amorphous Ge26Te66Ag8 by ML-r2SCAN+rVV10 (remark: a learned potential made the glass) → formation energy relative to the pure elements 0.07 eV atom⁻¹